# Values estimated by a neural network for possibly hypothetical materials (not first-principles results)

According to ML-r2SCAN, the (111) face of ScAlSiO<sub>5</sub> in Pmma, No. 51 has a surface energy per unit area of 1.3 J m-2.

At the ML-r2SCAN+rVV10 with HSE06 band edges level, the Au(110)/1L ZrS<sub>2</sub> junction (remark: this method failed a lab check) shows a Schottky barrier height for electrons of 0.3 eV.

According to ML-r2SCAN, the (100) face of Mg<sub>2</sub>Si<sub>3</sub>O<sub>8</sub> in C2/m, No. 12 has an ionization potential of 5.2 eV.

According to an ML model of a learned potential, amorphous Sb<sub>9</sub>S<sub>91</sub> has a ρ<sub>mass</sub> of 2.4 g/cm³.

According to ML-r2SCAN+rVV10 with HSE06 band edges, BaZnO<sub>2</sub>(0001) on a MgF<sub>2</sub>(101) substrate has a valence band discontinuity ΔE<sub>v</sub> (positive if higher in BaZnO<sub>2</sub>) of 3.8 eV.

According to ML-r2SCAN+rVV10 with HSE06 band edges, Pb<sub>2</sub>O<sub>3</sub>(100) on a RbBr(110) substrate, lattice match 2 has a valence band discontinuity ΔE<sub>v</sub> (positive if higher in Pb<sub>2</sub>O<sub>3</sub>) of 0.7 eV.

According to ML-r2SCAN, the (1-12) face of C<sub>28</sub>H<sub>24</sub>CoN<sub>6</sub>O<sub>8</sub> in P-1, No. 2 (from the bulk band edges) has an ionization potential of 5.0 eV.

According to ML-r2SCAN+rVV10 with HSE06 band edges, the ZrAl<sub>3</sub>(001)/BeO(10-10) interface (remark: this method failed a lab check) has a Schottky barrier height for electrons of 4.6 eV.

At the ML-r2SCAN+rVV10 level, bilayer InGaS3 (remark: this method failed a lab check) shows a W<sub>sep</sub> of 0.26 J m-2.

According to ML-r2SCAN+rVV10, Ge<sub>3</sub>H<sub>6</sub>NO<sub>5</sub>PMg in P2<sub>1</sub>/c, No. 14 has a conduction-band effective mass of 1.1 m_e.

At the ML-HSE06 level, the (11-22) face of BaSr<sub>3</sub>Zn<sub>4</sub>S<sub>4</sub>O<sub>4</sub> in P6<sub>3</sub>mc, No. 186 (from the bulk band edges) shows an ionization potential of 5.3 eV.

At the ML-r2SCAN+rVV10 with HSE06 band edges level, MgO(100) on a hexagonal ZnS(10-10) [4H polytype] substrate shows a valence band discontinuity ΔE<sub>v</sub> (positive if higher in MgO) of -0.7 eV.